PdCd2Al [P63/mmc] by ML-r²SCAN -> bulk modulus 98 GPa